Surrogate-model predictions

Y(0001) on Nb2C(0001) (anti-CdI2 structure) / ML-predicted r2SCAN+rVV10 (remark: this method has passed no lab check, and failed one on pairs that react) / work of separation: 3.43 J/m²
ZrSe<sub>2</sub>(0001) deposited on BaAgP(0001) / ML-predicted r2SCAN+rVV10 / work of separation: 0.73 J/m²